Machine-learning estimates, not calculations

Task: estimate the surrogate r2SCAN+rVV10 result for YB₂(112̄0) [P6/mmm] covered by Li(100) [Im3̄m].
Answer: work of separation (WoS) 1.7 J m⁻²

Task: estimate the surrogate r2SCAN+rVV10 result for TaN(101̄1) [P6̄2m] covered by LuS(100) [Fm3̄m].
Answer: work of separation (WoS) 2.3 J m⁻²

Q: What does surrogate r2SCAN+rVV10 give for Ba(110) deposited on BaSO₄(100) (remark: this method failed a lab check: a work of adhesion's change between two substrates)?
A: The interfacial cleavage energy is 0.9 J m⁻².

Task: estimate the surrogate r2SCAN+rVV10 result for Rb₂PtS₂(001) [Immm] covered by ScB₂(112̄0) [P6/mmm] (remark: this method failed a lab check: work of separation).
Answer: work of separation (WoS) 0.5 J m⁻²

Task: estimate the surrogate r2SCAN+rVV10 result for SrCaGe(100) [Pnma] covered by Ni₃Se₂(101̄1) [R32] (remark: this method failed a lab check: work of separation).
Answer: work of separation (WoS) 1.2 J m⁻²

Q: What does surrogate r2SCAN+rVV10 give for PtSe₂(0001) [P3̄m1] covered by Ti(0001) [P6₃/mmc]?
A: The work of separation (WoS) is 2.6 J m⁻².

Task: estimate the surrogate r2SCAN+rVV10 result for HfB₁₂(110) [Fm3̄m] covered by Au(100) [Fm3̄m].
Answer: work of separation (WoS) 3.2 J m⁻²

Q: What does surrogate r2SCAN+rVV10 give for Co(0001) deposited on Zr-terminated SrZrO₃(101) (remark: this method failed a lab check: a work of adhesion's change between two substrates)?
A: The interfacial cleavage energy is 1.6 J m⁻².

Task: estimate the surrogate r2SCAN+rVV10 result for RbHoSe₂(101̄4) [R3̄m] covered by SnO₂(100) [P4₂/mnm].
Answer: work of separation (WoS) 0.7 J m⁻²

Task: estimate the surrogate r2SCAN+rVV10 result for LaP(100) [Fm3̄m] covered by CdS(100) [F4̄3m].
Answer: work of separation (WoS) 1.2 J m⁻²

Task: estimate the surrogate r2SCAN+rVV10 result for Fm-3m TaC(100) on Fm-3m K2O(111) (remark: this method failed a lab check: work of separation).
Answer: work of separation (WoS) 0.5 J m⁻²

Task: estimate the surrogate r2SCAN+rVV10 result for I-4 Ni3P(110) on P6222 TaGe2(0001).
Answer: work of separation (WoS) 2.8 J m⁻²

Q: What does surrogate r2SCAN+rVV10 give for Os(0001) [P6₃/mmc] covered by TiSi₂(010) [Fddd]?
A: The work of separation (WoS) is 4.7 J m⁻².

Task: estimate the surrogate r2SCAN+rVV10 result for Pb₂ZrTiO₆(110) [I4mm] [perovskite (100)] covered by YGe(010) [Cmcm] (remark: this method failed a lab check: work of separation).
Answer: work of separation (WoS) 2.8 J m⁻²

Q: What does surrogate r2SCAN+rVV10 give for HgIn(101̄4) [R3̄m] covered by ThNi₂(101̄0) [P6/mmm]?
A: The work of separation (WoS) is 3.2 J m⁻².

Q: What does surrogate r2SCAN+rVV10 give for P63mc BeO(10-10) on P6322 BaAl2O4(0001)?
A: The work of separation (WoS) is 2.1 J m⁻².

Task: estimate the surrogate r2SCAN+rVV10 result for LaCd(110) [Pm3̄m] covered by LaMg(110) [Pm3̄m].
Answer: work of separation (WoS) 1.9 J m⁻²

Task: estimate the surrogate r2SCAN+rVV10 result for Fe(110) on CaO(110) (rock salt structure) (remark: this method failed a lab check: a work of adhesion's change between two substrates).
Answer: interfacial cleavage energy 1.8 J m⁻²

Task: estimate the surrogate r2SCAN+rVV10 result for SiO₂(110) [I4̄2d] covered by NiGe(001) [Pnma] (remark: this method failed a lab check: work of separation).
Answer: work of separation (WoS) 1.3 J m⁻²

Task: estimate the surrogate r2SCAN+rVV10 result for NaF(100) [Fm3̄m] covered by CoPt(100) [P4/mmm] (remark: this method failed a lab check: work of separation).
Answer: work of separation (WoS) 0.6 J m⁻²

Q: What does surrogate r2SCAN+rVV10 give for TbPO₄(110) [I4₁/amd] covered by LiTa₃O₈(110) [C2/c]?
A: The work of separation (WoS) is 0.7 J m⁻².

Task: estimate the surrogate r2SCAN+rVV10 result for P42/n Zr3Si(110) on C2/m Ni3Sn4(100).
Answer: work of separation (WoS) 3.5 J m⁻²

Q: What does surrogate r2SCAN+rVV10 give for Ga(111) [Cmce] covered by LaRh(010) [Cmcm]?
A: The work of separation (WoS) is 2.3 J m⁻².

Task: estimate the surrogate r2SCAN+rVV10 result for PrOCl(001) [P4/nmm] covered by InSb(100) [F4̄3m].
Answer: work of separation (WoS) 0.2 J m⁻²